Q: What does ML-r2SCAN+rVV10 give for GeO₂(100) (P4₂/mnm) on a Cs₂ZrCl₆(110) (Fm3̄m) substrate, coincidence cell 2 (remark: this method failed a lab check)?
A: The interfacial work of separation is 0.26 J m-2.

Q: What does ML-r2SCAN+rVV10 give for P42/mnm SnO2(100) on Pmc21 AlInN2(100) [wurtzite (11-20)] (remark: this method failed a lab check)?
A: The interfacial work of separation is 2.11 J m-2.

Q: What does ML-r2SCAN+rVV10 give for 4H SiC(112̄0) on a BaSb₂O₆(101̄2) (P3̄1m) substrate (remark: this method failed a lab check)?
A: The interfacial work of separation is 2.18 J m-2.

Task: estimate the ML-r2SCAN+rVV10 result for ScTaO₄(110) (P2/c) on a BiAlO₃(112̄0) (R3c) substrate (remark: this method failed a lab check).
Answer: interfacial work of separation 2.06 J m-2

Task: estimate the ML-r2SCAN+rVV10 result for Cu(110) (Fm3̄m) on a HgF₂(110) (Fm3̄m) substrate (remark: this method failed a lab check).
Answer: interfacial work of separation 2.08 J m-2

Task: estimate the ML-r2SCAN+rVV10 result for P63/mmc PtSb(10-10) on P63/mmc InSe(0001) (remark: this method failed a lab check).
Answer: interfacial work of separation 0.28 J m-2

Q: What does ML-r2SCAN+rVV10 give for Li(111) (Im3̄m) on a SrIn₂O₄(001) (Pnma) substrate (remark: this method failed a lab check)?
A: The interfacial work of separation is 2.15 J m-2.

Q: What does ML-r2SCAN+rVV10 give for P63/mmc MoTe2(0001) on P63/mmc LaSeF(10-10) (remark: this method failed a lab check)?
A: The interfacial work of separation is 0.24 J m-2.

Task: estimate the ML-r2SCAN+rVV10 result for Mg₃P₂O₈(011) (P2₁/c) on a ScPt₃(110) (Pm3̄m) substrate, coincidence cell 2 (remark: this method failed a lab check).
Answer: interfacial work of separation 1.16 J m-2

Q: What does ML-r2SCAN+rVV10 give for VTc(111) (Pm3̄m) on a NbGa₃(101) (I4/mmm) substrate (remark: this method failed a lab check)?
A: The interfacial work of separation is 4.52 J m-2.

Task: estimate the ML-r2SCAN+rVV10 result for Y₂Si₂O₇(010) (C2/m) on an YVO₄(100) (I4₁/amd) substrate (remark: this method failed a lab check).
Answer: interfacial work of separation 1.35 J m-2

Q: What does ML-r2SCAN+rVV10 give for SmRh(110) (Pm3̄m) on a NdScO₃(100) (Pnma) substrate (remark: this method failed a lab check)?
A: The interfacial work of separation is 1.82 J m-2.

Task: estimate the ML-r2SCAN+rVV10 result for R-3m Sr3P2O8(0001) on Fm-3m TaN(100) (remark: this method failed a lab check).
Answer: interfacial work of separation 0.62 J m-2

Q: What does ML-r2SCAN+rVV10 give for SiO₂(101) (P4₁2₁2) on a Nb₂AlC(0001) (P6₃/mmc) substrate (remark: this method failed a lab check)?
A: The interfacial work of separation is 3.31 J m-2.

Q: What does ML-r2SCAN+rVV10 give for Ti₂InN(101̄0) (P6₃/mmc) on an InPS₄(100) (I4̄) substrate (remark: this method failed a lab check)?
A: The interfacial work of separation is 0.98 J m-2.

Q: What does ML-r2SCAN+rVV10 give for Ag(110) (Fm3̄m) on a Sn(110) (I4₁/amd) substrate (remark: this method failed a lab check)?
A: The interfacial work of separation is 1.70 J m-2.

Task: estimate the ML-r2SCAN+rVV10 result for Pcca BiGaO3(100) on F-43m CdS(110) (remark: this method failed a lab check).
Answer: interfacial work of separation 0.78 J m-2

Task: estimate the ML-r2SCAN+rVV10 result for R-3m PtCoO2(01-12) on I-42m Cu2ZnGeS4(001) (remark: this method failed a lab check).
Answer: interfacial work of separation 0.89 J m-2

Task: estimate the ML-r2SCAN+rVV10 result for Pm(0001) (P6₃/mmc) on a TeO₂(100) (P4₁2₁2) substrate (remark: this method failed a lab check).
Answer: interfacial work of separation 5.63 J m-2

Task: estimate the ML-r2SCAN+rVV10 result for La(111) (Fm3̄m) on a Na₃PaF₈(110) (I4/mmm) substrate (remark: this method failed a lab check).
Answer: interfacial work of separation 1.11 J m-2

Task: estimate the ML-r2SCAN+rVV10 result for AlP(110) (F4̄3m) on an InSiTe₃(0001) (P3̄1m) substrate (remark: this method failed a lab check).
Answer: interfacial work of separation 0.26 J m-2

Task: estimate the ML-r2SCAN+rVV10 result for SrS₂(100) (I4/mcm) on an InP(110) (F4̄3m) substrate (remark: this method failed a lab check).
Answer: interfacial work of separation 0.91 J m-2

Q: What does ML-r2SCAN+rVV10 give for In₂Se₃(101̄0) (P6₁) on a LiF(100) (Fm3̄m) substrate, coincidence cell 2 (remark: this method failed a lab check)?
A: The interfacial work of separation is 0.18 J m-2.

Q: What does ML-r2SCAN+rVV10 give for ZnS(110) (F4̄3m) on a NbO₂(100) (I4₁/a) substrate (remark: this method failed a lab check)?
A: The interfacial work of separation is 0.59 J m-2.

Task: estimate the ML-r2SCAN+rVV10 result for Ti₃Al(0001) (P6₃/mmc) on a SnO₂(100) (P4₂/mnm) substrate (remark: this method failed a lab check).
Answer: interfacial work of separation 5.27 J m-2

Q: What does ML-r2SCAN+rVV10 give for Fm-3m NaBr(100) on F-43m InP(100), fit 2 (remark: this method failed a lab check)?
A: The interfacial work of separation is 0.45 J m-2.

Task: estimate the ML-r2SCAN+rVV10 result for Ti₂C(100) (Fd3̄m) on a MgBr₂(0001) (P3̄m1) substrate, coincidence cell 2 (remark: this method failed a lab check).
Answer: interfacial work of separation 0.23 J m-2

Task: estimate the ML-r2SCAN+rVV10 result for Fd-3m SrPd2(111) on Amm2 KNbO3(100) (remark: this method failed a lab check).
Answer: interfacial work of separation 1.18 J m-2

Q: What does ML-r2SCAN+rVV10 give for Al₂O₃(0001) (R3̄c) on a CeO₂(111) (Fm3̄m) substrate (remark: this method failed a lab check)?
A: The interfacial work of separation is 1.47 J m-2.

Task: estimate the ML-r2SCAN+rVV10 result for FeRh(111) (Pm3̄m) on a V₃Ge(110) (Pm3̄n) substrate, coincidence cell 2 (remark: this method failed a lab check).
Answer: interfacial work of separation 5.70 J m-2

Q: What does ML-r2SCAN+rVV10 give for GeSb₂Te₄(0001) (R3̄m) on a SrPo(100) (Fm3̄m) substrate (remark: this method failed a lab check)?
A: The interfacial work of separation is 0.33 J m-2.

Task: estimate the ML-r2SCAN+rVV10 result for Cs₂PtC₂(112̄0) (P3̄m1) on a Nb₂O₅(111) (C2/c) substrate (remark: this method failed a lab check).
Answer: interfacial work of separation 0.84 J m-2